Machine-learning estimates, not calculations

When BaNb<sub>4</sub>O<sub>6</sub>(001) (P4/mmm)/UO<sub>3</sub>(100) (Pm-3m) is calculated with surrogate r2SCAN+rVV10 (remark: this method failed a lab check: work of separation), the ideal work of separation is 1.6 J/m^2. When YSi<sub>2</sub>(11-20) (P6/mmm)/CoAl(100) (Pm-3m) is calculated with surrogate r2SCAN+rVV10, the ideal work of separation is 4.9 J/m^2. We ran surrogate r2SCAN+rVV10 on ScNi<sub>2</sub>(110) (Fd-3m)/Co(100) (Fm-3m) and found that its ideal work of separation is 4.1 J/m^2. When Ni<sub>2</sub>Si(101) (Pnma)/Ta<sub>2</sub>B(101) (I4/mcm) is calculated with surrogate r2SCAN+rVV10, the ideal work of separation is 4.6 J/m^2. When Ca<sub>4</sub>P<sub>2</sub>O(001) (I4/mmm)/MgTa<sub>2</sub>O<sub>6</sub>(100) (P4<sub>2</sub>/mnm) is calculated with surrogate r2SCAN+rVV10, the ideal work of separation is 1.3 J/m^2. When Sc<sub>3</sub>InN(100) (Pm-3m)/Hf<sub>2</sub>Si(001) (I4/mcm) is calculated with surrogate r2SCAN+rVV10, the ideal work of separation is 3.2 J/m^2. When P-3m1 Ta2C(0001) on R-3 ZnPtF6(01-12) is calculated with surrogate r2SCAN+rVV10 (remark: this method failed a lab check: work of separation), the ideal work of separation is 4.5 J/m^2. When Pm-3m Sc3InN(100) on I4/mmm HfH2(112) is calculated with surrogate r2SCAN+rVV10, the ideal work of separation is 2.7 J/m^2. When BaPd(010) (Cmcm)/Ca<sub>4</sub>As<sub>2</sub>O(101) (I4/mmm) is calculated with surrogate r2SCAN+rVV10 (remark: this method failed a lab check: work of separation), the ideal work of separation is 0.8 J/m^2. We ran surrogate r2SCAN+rVV10 on Fm-3m VH2(110) on I4/m Nb4N5(100) and found that its ideal work of separation is 2.3 J/m^2. We ran surrogate r2SCAN+rVV10 on NaBr(100) (Fm-3m)/Ag<sub>3</sub>PS<sub>4</sub>(100) (Pmn2<sub>1</sub>) and found that its ideal work of separation is 0.3 J/m^2. When HfSi(110) (Pnma)/Ti(0001) (P6<sub>3</sub>/mmc) is calculated with surrogate r2SCAN+rVV10, the ideal work of separation is 3.9 J/m^2.